Estimates for ideal, clean interfaces

Q: What does surrogate r2SCAN+rVV10 give for the hexagonal vanadium aluminum carbide (0001)/rhombohedral potassium lanthanum sulfide (10-11) interface (remark: this method failed a lab check: work of separation)?
A: The work of separation per unit area is 1.71 J/m2.